# Machine-learning estimates for possibly hypothetical materials (not calculations)

ML-r²SCAN+rVV10 predicts that the Ni(111)/wolframite-type ZnWO$_4$(010) interface (remark: this method failed a lab check) has a work of separation of 1.15 J/m².

ML-r²SCAN+U gives BeZnCu$_6$O$_9$ in #1 an estimated band gap of 0.18 eV.